At the ML-r²SCAN+rVV10 with HSE06 band edges level, cubic Ag₂MoO₄(111) with an orthorhombic CaCl₂(100) overlayer shows a valence offset (film less substrate) of -1.37 eV. At the ML-r²SCAN+rVV10 with HSE06 band edges level, I-42d CdSnAs2(101) on Fm-3m SnF3(110), fit 2 shows a valence offset (film less substrate) of 2.36 eV. At the ML-r²SCAN+rVV10 with HSE06 band edges level, orthorhombic BaZnOS(001) with a cubic Si(110) overlayer shows a valence offset (film less substrate) of 1.27 eV. At the ML-r²SCAN+rVV10 with HSE06 band edges level, monoclinic La₂SiO₅(010) with an orthorhombic CaCl₂(010) overlayer shows a valence offset (film less substrate) of -0.39 eV. At the ML-r²SCAN+rVV10 with HSE06 band edges level, I4/mmm Na2HgO2(110) on C2/m BaBiO3(111) shows a valence offset (film less substrate) of -1.47 eV. According to ML-r²SCAN+rVV10 with HSE06 band edges, triclinic Mg₂V₂O₇(001) with a hexagonal WSe₂(0001) overlayer has a valence offset (film less substrate) of 3.01 eV. According to ML-r²SCAN+rVV10 with HSE06 band edges, monoclinic ZrSe₃(101) with an orthorhombic HfGeTe₄(010) overlayer has a valence offset (film less substrate) of 0.49 eV. According to ML-r²SCAN+rVV10 with HSE06 band edges, tetragonal Sr₂TiO₄(001) with an orthorhombic NiFe₂O₄(100) [spinel (110)] overlayer has a valence offset (film less substrate) of 0.10 eV. At the ML-r²SCAN+rVV10 with HSE06 band edges level, cubic RaF₂(111) with a rhombohedral MgB₉N(0001) overlayer shows a valence offset (film less substrate) of 4.82 eV. At the ML-r²SCAN+rVV10 with HSE06 band edges level, tetragonal MgSiAs₂(110) with a cubic AlP(110) overlayer shows a valence offset (film less substrate) of -0.56 eV. According to ML-r²SCAN+rVV10 with HSE06 band edges, Ia-3d Y3Al5O12(110) on P63/mmc AgCoO2(0001), fit 2 has a valence offset (film less substrate) of -2.13 eV. According to ML-r²SCAN+rVV10 with HSE06 band edges, Pnma YScO3(100) on F-43m InAs(110), fit 2 has a valence offset (film less substrate) of -2.72 eV. At the ML-r²SCAN+rVV10 with HSE06 band edges level, cubic MgSe₂(100) with a hexagonal MoSe₂(0001) overlayer shows a valence offset (film less substrate) of 0.52 eV. According to ML-r²SCAN+rVV10 with HSE06 band edges, F-43m InP(110) on Fm-3m LiH(100) has a valence offset (film less substrate) of 1.05 eV. According to ML-r²SCAN+rVV10 with HSE06 band edges, rhombohedral B₆O(011̄2) with an orthorhombic MoO₃(100) overlayer has a valence offset (film less substrate) of -1.73 eV. At the ML-r²SCAN+rVV10 with HSE06 band edges level, Pa-3 ZnSe2(110) on Imma Zn2SnO4(010) [spinel (110)], fit 2 shows a valence offset (film less substrate) of 2.02 eV. According to ML-r²SCAN+rVV10 with HSE06 band edges, monoclinic HfZrO₄(001) [ferroelectric hafnia (100)] with an orthorhombic Si₂N₂O(110) overlayer has a valence offset (film less substrate) of 1.18 eV. At the ML-r²SCAN+rVV10 with HSE06 band edges level, Fm-3m Cs2PbCl6(111) on I4/mcm KN3(112) shows a valence offset (film less substrate) of -1.74 eV. According to ML-r²SCAN+rVV10 with HSE06 band edges, orthorhombic Ca₃VN₃(100) with a cubic SrF₂(110) overlayer has a valence offset (film less substrate) of -6.39 eV. At the ML-r²SCAN+rVV10 with HSE06 band edges level, cubic TiCoSb(110) with a tetragonal InGaP₂(112) [zincblende (110)] overlayer shows a valence offset (film less substrate) of -0.31 eV. At the ML-r²SCAN+rVV10 with HSE06 band edges level, orthorhombic K₂PtS₂(011) with a tetragonal AlInAs₂(112) [zincblende (110)] overlayer shows a valence offset (film less substrate) of -0.19 eV. At the ML-r²SCAN+rVV10 with HSE06 band edges level, tetragonal ZrSiO₄(100) with a cubic ScNiSb(110) overlayer shows a valence offset (film less substrate) of 4.85 eV. At the ML-r²SCAN+rVV10 with HSE06 band edges level, monoclinic ZrSe₃(001) with a hexagonal CdS(101̄0) overlayer shows a valence offset (film less substrate) of -0.40 eV. According to ML-r²SCAN+rVV10 with HSE06 band edges, trigonal CaZn₂As₂(101̄1) with a rhombohedral RbYS₂(0001) overlayer has a valence offset (film less substrate) of 0.34 eV. According to ML-r²SCAN+rVV10 with HSE06 band edges, P21/c TaON(100) on P21/m V2O5(001) has a valence offset (film less substrate) of 1.91 eV. According to ML-r²SCAN+rVV10 with HSE06 band edges, Immm LiC(011) on P63/mmc BN(0001) has a valence offset (film less substrate) of 0.51 eV. According to ML-r²SCAN+rVV10 with HSE06 band edges, rhombohedral CaCO₃(101̄4) with an orthorhombic LiC(011) overlayer has a valence offset (film less substrate) of 0.72 eV. At the ML-r²SCAN+rVV10 with HSE06 band edges level, tetragonal CuInS₂(110) with a trigonal PtS₂(0001) overlayer shows a valence offset (film less substrate) of -0.15 eV. According to ML-r²SCAN+rVV10 with HSE06 band edges, orthorhombic GeAsSe(001) with a tetragonal Ca₄P₂O(001) overlayer has a valence offset (film less substrate) of 1.33 eV. According to ML-r²SCAN+rVV10 with HSE06 band edges, Cmcm CaPtO3(110) on Fm-3m Mg2Si(110) has a valence offset (film less substrate) of -0.89 eV. At the ML-r²SCAN+rVV10 with HSE06 band edges level, hexagonal CuAlO₂(112̄0) with a tetragonal GeO₂(100) overlayer shows a valence offset (film less substrate) of -2.59 eV. At the ML-r²SCAN+rVV10 with HSE06 band edges level, InSe(0001) (P6₃/mmc) with a triclinic Fe₃Al₂Si₃(001) overlayer shows a valence offset (film less substrate) of 0.77 eV.